Machine-learning estimates, not calculations

Calculations on diffusion of the In(C)-V(C) complex in 3C-SiC (charge state +1) with ML-estimated r²SCAN yield a migration barrier of 6.42 eV.
With ML-HSE, we obtain for a vacancy of Si next to a vacancy of Si in ZrSiO4 (I41/amd) (remark: shallow levels aren't counted) a double acceptor level (2-/1-) above Ev of 2.62 eV.
With ML-predicted HSE, we obtain for a defect pair of rhenium on the boron site and beryllium on the boron site (Re(B)–Be(B)) in BN (F-43m) (remark: shallow levels aren't counted) a double acceptor level (2-/1-) above Ev of 5.71 eV.
Calculations on N migration by the interstitial mechanism in HfO2 (Pca21) (polar orthorhombic, charge +1) with ML-predicted r²SCAN yield a migration barrier of 1.17 eV.
Calculations on a defect pair of rhenium on the gallium site and carbon on the gallium site (Re(Ga)–C(Ga)) in GaN with ML-estimated HSE yield a binding energy (energy cost of separating the pair) for C(Ga)^{1+} + Re(Ga)^{0} ⇌ (C(Ga)-Re(Ga))^{1+} of 0.69 eV.
With surrogate HSE, we obtain for a defect pair of scandium on the gallium site and an arsenic antisite on the gallium site (Sc(Ga)–As(Ga)) in GaAs a binding energy (energy cost of separating the pair) for EF at midgap of 0.05 eV.
With ML-estimated HSE, we obtain for P migration by the interstitial mechanism in WSe2 (P63/mmc) (bulk 2H, charge -1) a migration barrier of 1.22 eV.
Calculations on a defect pair of phosphorus on the oxygen site and beryllium on the aluminum site (P(O)–Be(Al)) in theta-Al2O3 with ML-HSE yield a binding energy (energy cost of separating the pair) for EF at midgap of 0.43 eV.
With ML-predicted HSE, we obtain for a defect pair of magnesium on the tungsten site and beryllium on the tungsten site (Mg(W)–Be(W)) in 2H-WS2 (P63/mmc) a binding energy (energy cost of separating the pair) for Be(W)^{0} + Mg(W)^{0} ⇌ (Be(W)-Mg(W))^{0} of 1.31 eV.
Calculations on diffusion of the Nb(Ir)-V(Ir) complex in Ir with ML-estimated r²SCAN yield a migration barrier of 2.48 eV.
Calculations on iron hopping between interstitial positions in rutile TiO2 (charge state +2) with surrogate r²SCAN yield a migration barrier of 1.39 eV.
Calculations on Ba on Si's site next to interstitial Na in diamond cubic Si (Fd-3m) with ML-HSE (remark: shallow levels aren't counted) yield a double donor level (1+/2+) above Ev of 0.06 eV.